Neural-network predictions for materials that may not exist (not first-principles results).

Calculations on Cs₂InBTe₅ (space group Cc) with ML-r²SCAN+rVV10 yield an electron band mass of 1.0 m_0.